Surrogate-model predictions

Formula, Functional, Remark, Work of separation [J/m²]
cubic holmium monotelluride (100)/tetragonal Ba2ZnN2(001) interface, ML-predicted r2SCAN+rVV10, this method failed a lab check: work of separation, 1.28
hexagonal ThNi2(0001)/tetragonal lanthanum oxytelluride (101) interface, ML-predicted r2SCAN+rVV10, this method failed a lab check: work of separation, 1.24
I4/mcm CoSn2(101) on Pnma Ca2SiO4(100), ML-predicted r2SCAN+rVV10, this method failed a lab check: work of separation, 0.61
hexagonal titanium(10-10)/orthorhombic ruthenium diboride (001) interface, ML-predicted r2SCAN+rVV10, -, 6.5